compound	symmetry	theory	valence-band spin-splitting energy [meV]
K2ZnCS4	I-4	ML-r2SCAN with spin–orbit coupling	0.03
C8H2Cl2N2O2	Pnma	ML-r2SCAN with spin–orbit coupling	0.00
HgTeCl	C2/m	ML-r2SCAN with spin–orbit coupling	0.00
SrAlSiH	P3m1	ML-r2SCAN with spin–orbit coupling	0.10
Cs6Ba3CaPa2Te12	P2	ML-r2SCAN with spin–orbit coupling	0.30
Ge12H12N2O5S	P-1	ML-r2SCAN with spin–orbit coupling	0.00
Rb4HgAs2	R-3m	ML-r2SCAN with spin–orbit coupling	0.00
BaPbZn2O2S2	P3m1	ML-r2SCAN with spin–orbit coupling	2.31
CaTc2O8	C2/m	ML-r2SCAN with spin–orbit coupling	0.00
Ba3Y4O9	Pmc21	ML-r2SCAN with spin–orbit coupling	0.13
K3Pb(HF2)F6	C2/c	ML-r2SCAN with spin–orbit coupling	0.00
Sr2Mg2O2SeS	P4/nmm	ML-r2SCAN with spin–orbit coupling	0.00